ML-r²SCAN gives Pd2HgPb [No. 200] a rigidity modulus of 21.6 GPa. ML-r²SCAN gives Ag2Cu5NiSe6 [No. 115] a rigidity modulus of 16.3 GPa.